Values estimated by a neural network for possibly hypothetical materials (not simulated directly).

At the ML-HSE06 level, PrCrO$_{4}$F (No. 12) shows an electronic permittivity of 3.06.